Surrogate-model predictions

compound  method  remark  separation work [J m⁻²]
tetragonal FePt (101) on a TiSi2 (111) (Fddd) substrate  estimated r²SCAN+rVV10  -  3.19
orthorhombic Cu2GeTe3 (010) on a tetragonal Cu2HgSiTe4 (001) substrate  estimated r²SCAN+rVV10  this method failed a lab check: work of separation  0.38
tetragonal LaCuOSe (102) on an orthorhombic LiC (101) substrate  estimated r²SCAN+rVV10  -  0.86
tetragonal NbGa3 (112) on a cubic ZrB12 (100) substrate  estimated r²SCAN+rVV10  -  3.26
tetragonal Ti3Ge (101) on a hexagonal SrAg5 (0001) substrate  estimated r²SCAN+rVV10  -  2.33
tetragonal Nb5Se4 (100) on a hexagonal Ti3Se4 (10-10) substrate  estimated r²SCAN+rVV10  -  1.52
orthorhombic CoB (210) on a cubic CdS (110) substrate  estimated r²SCAN+rVV10  this method failed a lab check: work of separation  1.21
hexagonal AlB2 (10-11) on a monoclinic ZrTe3 (001) substrate  estimated r²SCAN+rVV10  -  0.6